Surrogate-model predictions

We ran ML-estimated r2SCAN on Br migration by the interstitial mechanism in CaF2 (Fm-3m) (fluorite-type, charge +1) and found that its migration barrier is 1.12 eV.
We ran estimated r2SCAN on B migration by the interstitial mechanism in SiO2 (P3221) (α-quartz, charge +1) and found that its migration barrier is 1.58 eV.
When Fe on Zr's site next to interstitial N in monoclinic ZrO2 (P21/c) is calculated with ML-estimated HSE06, the binding energy Eb (positive means attraction) for Fe_Zr^{1-} + N_i^{1+} -> (Fe_Zr–N_i)^{0} is 0.96 eV.
We ran ML-HSE06 on the carbon-gallium pair (C_i–Ga_O) in monoclinic gallium(III) oxide and found that its binding energy Eb (positive means attraction) for Fermi level at the host's own trapped hole's level is -2.97 eV.